Output of a DFT surrogate for possibly hypothetical materials (not first-principles results):

Formula	Theory	Optical permittivity ε_opt
olivine-type lithium zinc bromide	ML-HSE06	3.24